Estimates from a network trained on simulations for materials that may not exist (not calculations)

ML-r²SCAN+U run on Ca2Ni2Sb2O9 [P-3c1] finished: effective mass of holes = 10.0 m_e
an ML model of the study of adsorption in HSE06+D4 (starting from r²SCAN's structures) run on orthorhombic ZrPdNi (001) [No. 62] finished: ΔE_H* (HSE06+D4) = -0.89 eV
an ML model of a learned potential run on Si0.65La0.23Mg0.12O0.957N0.538 glass finished: mass density ρ_m = 3.81 g/cm^3
ML-r²SCAN+rVV10 run on tetragonal Cu3In2AlTe6 [No. 122] finished: conduction-band effective mass = 0.103 m_e
ML-r²SCAN+rVV10 run on B0.77Te0.23O0.807N0.538 glass (remark: a learned potential made the glass) finished: modulus of elasticity = 61 GPa
ML-r2SCAN run on 63GeO2-25.3In2O3-11.6Al2O3 glass (mol%) (remark: a learned potential made the glass) finished: static dielectric constant = 11.0
ML-r2SCAN run on cubic aluminum phosphide (110) [No. 216] finished: specific surface energy = 1.03 J m⁻²
ML-r2SCAN run on 43.9Al2O3-56.1MgO glass (mol%) (remark: a learned potential made the glass) finished: static dielectric constant = 8.8